Surrogate-model predictions

With estimated DFT-HSE06, we obtain for a carbon–lutetium defect pair (C_{Hf}–Lu_{Hf}) in orthorhombic HfO2 in Pca21, #29 (remark: shallow levels aren't counted) a (+2/+1) level relative to the valence band maximum of 0.68 eV.